Pu(GaH4)3 [Fm-3c] by ML-r2SCAN => m_e* 12.5 m_e
C8H9N5O2Se [P1] by ML-r²SCAN+rVV10 => m_e* 5.3 m_e
ThSeO [P4/nmm] by ML-r²SCAN+rVV10 => m_e* 0.41 m_e
Rb3(PF6)Cl2 [P2_1] by ML-r2SCAN => m_e* 0.70 m_e